Approximate values from a learned model for possibly hypothetical materials (not simulated directly).

[ML-DFT (r2SCAN)] cubic LiZrPtAl (F-43m, cubic): polaronic binding energy of a hole = 13.2 meV